Estimates from a network trained on simulations.

Q: What does ML-DFT (r2SCAN) give for Sb in Ru at 600 K?
A: The segregation free energy at grain boundaries (ΔF$_{seg}$) is -0.78 eV.

Task: estimate the ML-DFT (r2SCAN) result for Y in Ta at 750 K.
Answer: segregation free energy at grain boundaries (ΔF$_{seg}$) -0.94 eV

Q: What does ML-DFT (r2SCAN) give for chromium in silver at 600 K?
A: The segregation free energy at grain boundaries (ΔF$_{seg}$) is -0.04 eV.

Task: estimate the ML-DFT (r2SCAN) result for manganese in rhodium at 650 K.
Answer: segregation free energy at grain boundaries (ΔF$_{seg}$) -0.13 eV

Q: What does ML-DFT (r2SCAN) give for gallium in copper at 750 K?
A: The segregation free energy at grain boundaries (ΔF$_{seg}$) is -0.22 eV.

Task: estimate the ML-DFT (r2SCAN) result for beryllium in aluminum at 750 K.
Answer: segregation free energy at grain boundaries (ΔF$_{seg}$) -0.37 eV

Task: estimate the ML-DFT (r2SCAN) result for iodine in copper at 650 K.
Answer: segregation free energy at grain boundaries (ΔF$_{seg}$) -1.28 eV

Task: estimate the ML-DFT (r2SCAN) result for magnesium in aluminum at 900 K.
Answer: segregation free energy at grain boundaries (ΔF$_{seg}$) -0.31 eV